# A fitted model's guesses for materials that may not exist (not first-principles results)

trigonal Y3TeCl7 (space group P3m1, #156) was studied in ML-r²SCAN+rVV10, where its me* in the ab plane equals 1.4 m_e.

orthorhombic intermetallic Yb2MgSn6 (space group Pca21, #29) was studied in ML-r2SCAN, where its second-order elastic constant C44 equals 25 GPa.

MgNiCuSi2 (space group Pmma) was studied in ML-r2SCAN, where its second-order elastic constant C13 equals 86 GPa.

Within ML-r2SCAN, HfRuAl5 (space group P4/mmm) is found to have a volume-normalized absorption cross section of a small nanosphere in water (700–1350 nm) of 6.7 μm²/μm³.

A (20-1)-oriented surface of monoclinic Tl2Rb2Hf3Te8 (thallium rubidium hafnium telluride) (space group C2/m, #12) (from the bulk band edges) was studied in ML-r²SCAN+rVV10, where its conduction band minimum below the vacuum level equals 3.4 eV.

monoclinic Mg2I3Br (space group C2/m, #12) was studied in ML-r²SCAN+rVV10 shifted to the HSE06 gap, where its photovoltaic efficiency limit of a 0.5 μm film from direct optical transitions equals 0 %.

Within ML-r2SCAN, Ti6Ir2N (space group C2/m) is found to have an imaginary part of the interband dielectric function at 0.5 eV of 68.

face-centered cubic Ag(111) on a monoclinic TaAs2(20-1) substrate was studied in ML-r²SCAN+rVV10, where its minimum distance across the interface d_min equals 2.5 Å.